Estimates, from a fitted model

For each compound: ML-estimated highest phonon frequency [cm⁻¹]; ML-estimated formation energy [eV/atom]; ML-estimated melting point [K]
SnFeP: 386 -0.29 1187
Tl2ZnS4: 374 -0.43 847
Mg2As0.35P1.65O7: 1220 -2.77 1448
YCoAsO: 507 -1.93 1796
AlZn3GaO6: 709 -2.31 1983
NiTiF6: 665 -3.06 1014
Ca12Ce2Si9C4: 615 -0.50 1558
CeCuN2: 616 -1.01 1717